Estimates for ideal, clean interfaces

{"formula": "Fm-3m Pd(111) on P-31m Ta2N(11-2-1)", "xc": "ML-predicted r²SCAN+rVV10", "ideal work of separation [J m-2]": 4.63}
{"formula": "cubic YbPd (110)/hexagonal CdS (11-20) interface", "xc": "ML-predicted r²SCAN+rVV10", "remark": "this method failed a lab check: work of separation", "ideal work of separation [J m-2]": 1.51}